Every entry in this file is a machine-learned estimate of what the listed functional would return, not a calculated or measured result. Some random noise has been added.

The value we adopt for the surrogate HSE06 total binding energy of a cluster of two S and one B substituted next to a vacancy in silicon (remark: all defects neutral) is about 6.4 eV.
For the work of adhesion (energy per area to part the interface into relaxed surfaces, leaving the impurity where the energy is lower) for Al(111) on B-ended AlB2(0001) (aluminium diboride structure) with 3/4 ML of H between them (remark: this method has passed no lab check, and failed one on pairs that react), the surrogate r2SCAN+rVV10 value is 1.21 J/m2.
Surrogate HSE06 predicts the pair stabilization energy (energy saved by combining two neutral defects into a neutral complex) for the Al_i defect paired with W occupying one Ga site at nearest-neighbour distance in GaP (F-43m) to be 2.20 eV.
Question: For interstitial F located at the Ge(111)/WGe2 boundary (remark: an idealized interface), what is the segregation energy (final minus initial energy as the dopant leaves the semiconductor interior for the best interface site) in surrogate r2SCAN? Answer: -0.48 eV.
Density functional theory with surrogate r2SCAN+rVV10 puts the relaxed work of separation for K(110) on TaN(110) (rock salt structure) with 6.5e14 atoms/cm² of Al trapped beneath the film (remark: this method has passed no lab check, and failed one on pairs that react) at 1.5 J/m².
We consider an interstitial vanadium atom at the junction of NiGa and Si(001) (remark: an idealized interface), for which the surrogate r2SCAN minimum segregation energy (interface minus semiconductor interior, at the most favourable site) is -1.35 eV.
The surrogate r2SCAN value of the segregation energy (energy change on moving the dopant from inside the semiconductor to its most stable interface site) for a single Mg atom replacing Si sitting between the Ta5Si3 film and the SiGe(001) surface (remark: an idealized interface) is about -2.5 eV.
Note that the surrogate r2SCAN relaxed separation energy per unit area for a layer of Bi(0001) on a substrate of B-ended ZrB2(0001) (aluminium diboride structure) with P impurities at 6.2e14 cm⁻² sandwiched between them (remark: not checked against measurements) is 0.3 J/m².
The surrogate r2SCAN+rVV10 relaxed interfacial work of separation for a layer of Ag(111) on a substrate of B-ended aluminium diboride-type TiB2(0001) with 10.8 atoms of P per square nanometre sandwiched between them (remark: this method has passed no lab check, and failed one on pairs that react) is about 1.5 J/m².
